Machine-learning estimates, not calculations

compound	symmetry	system	theory	result
bixbyite indium oxide	-	(Al_{In} + Cd_{In}) complex	estimated HSE06	complex binding energy for neutral defects (positive means attraction) 0.32 eV
monoclinic ZrO2	P21/c	As on O's site next to Ga on Zr's site	estimated HSE06	complex binding energy for As_{O}^{•••} + Ga_{Zr}′ → (As_{O}–Ga_{Zr})^{••} (positive means attraction) 2.62 eV
zinc-blende SiGe	-	(Co_{i} + Ge_{i}) complex, ordered alloy	ML-predicted HSE06	complex binding energy for Co_{i}^{•} + Ge_{i}^{••} → (Co_{i}–Ge_{i})^{•••} (positive means attraction) -0.36 eV
InGaZnO4	P2/m	Al on Zn's site next to Sc on Zn's site, an ordered alloy	estimated HSE06	complex binding energy for Fermi energy at mid-gap (positive means attraction) -0.26 eV
ZnTe (zinc telluride)	-	(C_{i} + Zn_{i}) complex	ML-predicted HSE06	complex binding energy for C_{i}^{×} + Zn_{i}^{••} → (C_{i}–Zn_{i})^{••} (positive means attraction) 0.73 eV
θ-alumina	-	(Ca_{Al} + Se_{O}) complex	estimated HSE06	complex binding energy for Fermi energy at the conduction band edge (positive means attraction) 0.08 eV
fluorite ceria	-	(In_{Ce} + Ti_{Ce}) complex	ML-estimated HSE06	complex binding energy for In_{Ce}′ + Ti_{Ce}^{×} → (In_{Ce}–Ti_{Ce})′ (positive means attraction) 0.34 eV
Si (silicon)	-	(Te_{Si} + Fe_{i}) complex	ML-predicted HSE06	complex binding energy for Te_{Si}^{•} + Fe_{i}^{×} → (Te_{Si}–Fe_{i})^{•} (positive means attraction) 0.31 eV